Within ML-DFT (r2SCAN), SrRuF₆ in R3̄m is found to have a mh* of 17.3 mₑ.